tetragonal Ba-Zr-Co compound BaZr2Co3 (#123) | ML-r²SCAN | elastic constant (C44) 37 GPa